Machine-learning estimates, not calculations

According to surrogate r2SCAN+rVV10, P63/mcm Sc5Si3(10-10) on Fm-3m Cu(111) has a work per unit area to separate the interface into two free surfaces of 3.13 J/m^2. At the surrogate r2SCAN+rVV10 level, P63/mmc Cr2AlC(10-10) on P63/mcm Y5Ge3(10-10) shows a work per unit area to separate the interface into two free surfaces of 2.09 J/m^2. At the surrogate r2SCAN+rVV10 level, Cmcm BaPd(010) on P21/m ZrTe3(001) shows a work per unit area to separate the interface into two free surfaces of 1.09 J/m^2. At the surrogate r2SCAN+rVV10 level, the interface between CuZn(110) and Ta3N5(110) (pseudobrookite type) (remark: this method failed its lab check) shows a reversible work per unit area to separate the interface into two free surfaces of 1.19 J/m^2. According to surrogate r2SCAN+rVV10, tetragonal TiSb2(101) on a cubic GaAs(110) substrate (remark: this method failed a lab check: work of separation) has a work per unit area to separate the interface into two free surfaces of 0.95 J/m^2. According to surrogate r2SCAN+rVV10, tetragonal CoSn2(101) on a MAX-phase Ti2AlN(0001) substrate has a work per unit area to separate the interface into two free surfaces of 3.66 J/m^2. According to surrogate r2SCAN+rVV10, P21212 Pd7Se4(110) on P63/mmc WS2(0001) (remark: this method failed a lab check: work of separation) has a work per unit area to separate the interface into two free surfaces of 0.65 J/m^2. According to surrogate r2SCAN+rVV10, monoclinic Pd5B2(100) on a cubic SrTl(110) substrate has a work per unit area to separate the interface into two free surfaces of 2.35 J/m^2. According to surrogate r2SCAN+rVV10, Im-3m Li(110) on Im-3m Fe(110) has a work per unit area to separate the interface into two free surfaces of 2.16 J/m^2. According to surrogate r2SCAN+rVV10, Fm-3m Pd(111) on C2/m Nb6C5(11-1) has a work per unit area to separate the interface into two free surfaces of 4.08 J/m^2. According to surrogate r2SCAN+rVV10, tetragonal MgF2(110) on a hexagonal BaNiO3(10-10) substrate has a work per unit area to separate the interface into two free surfaces of 0.38 J/m^2. According to surrogate r2SCAN+rVV10, orthorhombic NiSi(001) on an orthorhombic Ru5Si3(010) substrate has a work per unit area to separate the interface into two free surfaces of 4.17 J/m^2. According to surrogate r2SCAN+rVV10, Fm-3m NaCl(110) on Pnma LaScO3(100) has a work per unit area to separate the interface into two free surfaces of 1 J/m^2. According to surrogate r2SCAN+rVV10, orthorhombic AgCuS(100) on a cubic AlP(111)A substrate has a work per unit area to separate the interface into two free surfaces of 1.17 J/m^2. At the surrogate r2SCAN+rVV10 level, rock-salt MgO(100) on a cubic Ba2MgWO6(100) substrate shows a work per unit area to separate the interface into two free surfaces of 2.12 J/m^2. At the surrogate r2SCAN+rVV10 level, Pm-3m ScPt(110) on P3m1 CuScS2(11-20) (remark: this method failed a lab check: work of separation) shows a work per unit area to separate the interface into two free surfaces of 1.38 J/m^2. According to surrogate r2SCAN+rVV10, delafossite PtCoO2(01-12) on an orthorhombic PdP2O6(010) substrate (remark: this method failed a lab check: work of separation) has a work per unit area to separate the interface into two free surfaces of 0.76 J/m^2. At the surrogate r2SCAN+rVV10 level, rhombohedral Bi3Se4(0001) on a hexagonal Pd2Ge(11-21) substrate shows a work per unit area to separate the interface into two free surfaces of 0.96 J/m^2. According to surrogate r2SCAN+rVV10, tetragonal Cu2CdGeSe4(001) on a tetragonal SnF4(001) substrate has a work per unit area to separate the interface into two free surfaces of 0.32 J/m^2. According to surrogate r2SCAN+rVV10, P63/mmc Tc(10-11) on P4/mmm CoPt(101) has a work per unit area to separate the interface into two free surfaces of 4.78 J/m^2. At the surrogate r2SCAN+rVV10 level, orthorhombic Fe3Al2Si4(010) on a 4H SiC(11-20) substrate (remark: this method failed a lab check: work of separation) shows a work per unit area to separate the interface into two free surfaces of 2.49 J/m^2. According to surrogate r2SCAN+rVV10, tetragonal CuMnAs(001) on a palmierite-type Ba3V2O8(01-12) substrate (remark: this method failed a lab check: work of separation) has a work per unit area to separate the interface into two free surfaces of 0.84 J/m^2. At the surrogate r2SCAN+rVV10 level, cubic YH2(111) on a cubic CoSi(100) substrate shows a work per unit area to separate the interface into two free surfaces of 2.44 J/m^2. At the surrogate r2SCAN+rVV10 level, monoclinic Bi2Se3O10(100) on a rhombohedral NaLuS2(10-14) substrate shows a work per unit area to separate the interface into two free surfaces of 0.7 J/m^2.